A fitted model's guesses (not calculations).

Crystal	Symmetry	Method	Remark	Result
monoclinic Br2 Fe1 I1 Si1	Cm	ML-r²SCAN+rVV10	-	electron density of states mass 5.3 m_e
amorphous Fe69P31	-	ML-r2SCAN	a learned potential made the glass	mean coordination 11.7